1. Sr₂BN₂I in P2₁/m, no. 11: ML-GW (G₀W₀@r2SCAN) predicted band gap 4.65 eV
2. Li₄NiFeS₄ in Cmce, no. 64: ML-r2SCAN predicted band gap 0.41 eV